1. Ta5Mn4P4 (I4/m), (001) surface: ML-RPBE E_ads(H) from RPBE -0.8 eV
2. GaTa36Si17C18 (Cm): ML-r2SCAN elastic shear modulus 125 GPa
3. non-crystalline Ta0.49Ti0.27Ge0.19Zr0.05Ox: ML-r²SCAN+rVV10 (remark: a learned potential made the glass) ρ 6.0 g/cm^3
4. Ir2MgY2 (Immm): ML-r²SCAN+D4 compression modulus 112 GPa